* Ca2ZnMoN4 in Pmn21: ML-r2SCAN shifted to the HSE06 gap static index of refraction (electronic only) 2.4